Surrogate-model predictions

1. B2 TlCl (100)/cubic CaO (100): estimated r2SCAN+rVV10 work of separation W_sep 0.28 J m-2
2. Mg(0001) on BeO(10−10) (wurtzite structure): estimated r2SCAN+rVV10 (remark: this method failed a lab check: a work of adhesion's change between two substrates) work of separation W_sep 0.39 J m-2